formula	space group	method	elastic constant (C66) [GPa]
TiHf2Sr3N6	C2/m	ML-DFT (r2SCAN)	123
Ag2Ni2Ga	C2/c	ML-DFT (r2SCAN)	45
MnSe2O5	Pbcn	ML-r2SCAN+U	27
Re2Th2Si2N	C2/m	ML-DFT (r2SCAN)	92
Zr5Nb2Si2	Pnma	ML-DFT (r2SCAN)	59
Mg3Sn2Ge4	Ama2	ML-DFT (r2SCAN)	26
Al4TiCa	Pmma	ML-DFT (r2SCAN)	76
Zr40Mn7Si32W	Pm	ML-DFT (r2SCAN)	109
BaRhZnP	P4/nmm	ML-DFT (r2SCAN)	52
ZnLa2O5	P1	ML-r2SCAN+U	42
Y4TiGe	Ima2	ML-DFT (r2SCAN)	36
Ti4Si9Sn6Mo9Au6	Ibam	ML-DFT (r2SCAN)	81